Estimates, from a fitted model

# ML-estimated Debye temperature [K]; ML-estimated highest phonon frequency [cm⁻¹]; ML-estimated thermal conductivity κ [W/(m K)]; ML-estimated melting temperature T_m [kelvins]
Ag₂HoSi, 268 270 19.7 1500
SiO₁.₇N₀.₃, 645 1200 7.6 1600
Sr₂Cr₃P₂O₂, 370 530 3.56 1800
AgCeSe₂, 203 170 0.97 1600
ScBRu₄PtO₁₁, 462 940 4.75 1600
Ti5GaSn2, 371 330 4.47 1800
Mn₂.₁₅Ir₅Nb₀.₃B₁.₇ (space group P4/mbm, No. 127), 308 490 11.0 1900
Li2SiPd3, 270 470 36.0 1300